These calculated values have been blurred a little, so none is exact

When Ge diffusing interstitially in 3C-SiC (q = 0) is calculated with approximate DFT (r2SCAN), the migration barrier (in all three dimensions) is 1.43 eV.